Surrogate-model predictions

TaN(10-10) (P-62m) deposited on Pt(100) / estimated r2SCAN+rVV10 / work of separation 4.55 J/m²
AgInO2(01-12) deposited on La2SiO5(010) / estimated r2SCAN+rVV10 / work of separation 1.27 J/m²
Co2Al9(001) deposited on AlTi4N3(0001) / estimated r2SCAN+rVV10 / work of separation 4.23 J/m²
Mg(0001) deposited on KLaTe2(10-11) / estimated r2SCAN+rVV10 (remark: this method failed a lab check: work of separation) / work of separation 0.35 J/m²